Values estimated by a neural network for real and hypothetical materials

ML-r²SCAN run on IrRh4Ti (Cmmm) finished: formation enthalpy = -0.5 eV per atom
ML-r2SCAN+U run on Ba2InPaO6 (I4/m) finished: formation enthalpy = -3.2 eV per atom
ML-r²SCAN run on Al16Co12Mn3Zn (Pmm2) finished: formation enthalpy = -0.4 eV per atom
ML-r²SCAN run on Sc2AgCd3 (R-3m) finished: formation enthalpy = -0.2 eV per atom